Surrogate-model predictions

With surrogate r2SCAN+rVV10, we obtain for the monoclinic Co2Al9(101)/GaSe(0001) (P6_3/mmc) interface (remark: this method failed a lab check: work of separation) a work of separation per unit area of 0.59 J m-2.
With surrogate r2SCAN+rVV10, we obtain for the cubic ZrW2(110)/HfO2(010) (Pbca) interface (remark: this method failed a lab check: work of separation) a work of separation per unit area of 2.64 J m-2.
With surrogate r2SCAN+rVV10, we obtain for the cubic Au(100)/rhombohedral GaGeTe(0001) interface (remark: this method failed a lab check: work of separation) a work of separation per unit area of 0.7 J m-2.
Calculations on Im-3m Ta(110) on Pm-3m SrZrO3(110) with surrogate r2SCAN+rVV10 (remark: this method failed a lab check: work of separation) yield a work of separation per unit area of 2.26 J m-2.
With surrogate r2SCAN+rVV10, we obtain for C2/m Ni3Sn4(001) on Pm-3m LuMg(110) a work of separation per unit area of 2.59 J m-2.
Calculations on P63/mmc Er(0001) on Cmcm Hf3AlN(001) with surrogate r2SCAN+rVV10 yield a work of separation per unit area of 2.84 J m-2.
With surrogate r2SCAN+rVV10, we obtain for the hexagonal AuSn(0001)/cubic LiBr(100) interface (remark: this method failed a lab check: work of separation) a work of separation per unit area of 0.28 J m-2.
With surrogate r2SCAN+rVV10, we obtain for the orthorhombic PtSi(011)/orthorhombic Cu3Sn(100) interface a work of separation per unit area of 2.14 J m-2.
With surrogate r2SCAN+rVV10, we obtain for Pa-3 RuS2(100) on P-4m2 AlInP2(001) [zincblende (100)] a work of separation per unit area of 1.33 J m-2.
With surrogate r2SCAN+rVV10, we obtain for the rhombohedral La2GeI2(0001)/monoclinic As2S3(010) interface a work of separation per unit area of 0.19 J m-2.
With surrogate r2SCAN+rVV10, we obtain for the orthorhombic Ag2SeO4(001)/tetragonal AuI(001) interface a work of separation per unit area of 0.3 J m-2.
Calculations on the hexagonal NiSb(10-11)/cubic LuMg(110) interface with surrogate r2SCAN+rVV10 yield a work of separation per unit area of 3.03 J m-2.